Estimated by a model fitted to DFT

polar orthorhombic HfO2, Ag on Hf's site next to interstitial Ni
functional: estimated HSE06
binding energy (positive if they attract) (Ag_Hf(-3) + Ni_i(0) → Ag_Hf–Ni_i(-3)): 0.9 eV